Surrogate-model predictions

{"formula": "cubic TaN (100) deposited on tetragonal TaNi2 (001)", "xc": "ML-predicted r²SCAN+rVV10", "work of separation [J/m²]": 3.72}